Q: What does ML-r2SCAN meta-GGA give for a neutral vacant Nb site (Va(Nb)) in Nb2(VO4)3 in C2/c (at the Nb-rich extreme)?
A: The defect formation energy is 9.01 eV.

Task: estimate the ML-r2SCAN+rVV10 result for a neutral vacant S site (VS) in BaBiS2F in P4/nmm (at the S-rich extreme).
Answer: defect formation energy 1.76 eV

Q: What does ML-r2SCAN meta-GGA give for a neutral vacant W site (VW) in Ti2CoSi7W8 in P21/m (at the W-rich extreme)?
A: The defect formation energy is 1.09 eV.

Q: What does ML-r2SCAN meta-GGA give for a neutral vacant Pd site (VPd) in Cr3Ni3Pd in P63/mmc (at the Pd-rich extreme)?
A: The defect formation energy is 2.02 eV.

Q: What does ML-r2SCAN+rVV10 give for a neutral vacant S site (VS) in HgIn4As4S in R3m (at the S-rich extreme)?
A: The defect formation energy is 2.09 eV.

Q: What does ML-r2SCAN meta-GGA give for a neutral vacant O site (VO) in CaRh2TeO6 in R3 (at the O-rich extreme)?
A: The defect formation energy is 2.82 eV.

Q: What does ML-r2SCAN+rVV10 give for a neutral vacant Se site (VSe) in Rb3CuSe2 in R-3c (at the Se-rich extreme)?
A: The defect formation energy is 4.00 eV.

Task: estimate the ML-r2SCAN meta-GGA result for a neutral vacant N site (VN) in HfP2N4 in P-3m1 (at the N-rich extreme).
Answer: defect formation energy 2.48 eV

Task: estimate the ML-r2SCAN meta-GGA result for a neutral vacant O site (VO) in Ta7(P2O7)8 in P-1 (at the O-rich extreme).
Answer: defect formation energy 3.76 eV

Task: estimate the ML-r2SCAN+rVV10 result for a neutral vacant Ti site (VTi) in TiTeSe in P21/m (at the Ti-rich extreme).
Answer: defect formation energy 4.27 eV

Q: What does ML-r2SCAN meta-GGA give for a neutral vacant Y site (VY) in Y2ZnO in P4/nmm (at the Y-rich extreme)?
A: The defect formation energy is 1.68 eV.

Task: estimate the ML-r2SCAN meta-GGA result for a neutral Zr vacancy in ZrTa3W4 in Im-3m (Zr-rich).
Answer: defect formation energy 3.65 eV

Q: What does ML-r2SCAN+rVV10 give for a neutral vacant Ba site (VBa) in Ba3TeS2 in Fdd2 (at the Ba-rich extreme)?
A: The defect formation energy is 6.55 eV.

Q: What does ML-r2SCAN meta-GGA give for a neutral vacant Rh site (VRh) in ThRh2As in Pnma (at the Rh-rich extreme)?
A: The defect formation energy is 0.99 eV.

Task: estimate the ML-HSE06 hybrid DFT result for a neutral S vacancy in Ag2HgSiS4 in Pmn21 (S-rich).
Answer: defect formation energy 1.79 eV

Task: estimate the ML-r2SCAN meta-GGA result for a neutral vacant Ag site (VAg) in La6Ag3Au in P21/m (at the Ag-rich extreme).
Answer: defect formation energy 0.95 eV